Learned estimates of DFT results for known or invented materials (not calculations):

ML-r²SCAN with HSE06 band edges predicts that a Cl-for-O substitution (Cl_O) in LaO₄V (space group I4₁/amd) (growth conditions most conducive to defect formation) (remark: further charges may be stable) has a formation energy (charge 0, Fermi level at VBM) of 1.96 eV.

ML-r²SCAN with HSE06 band edges gives a Cl-for-O substitution (Cl_O) in B₇O₁₈Ta₃ (space group P1) (growth conditions most conducive to defect formation) (remark: further charges may be stable) a formation energy (charge 0, Fermi level at VBM) of 2.46 eV.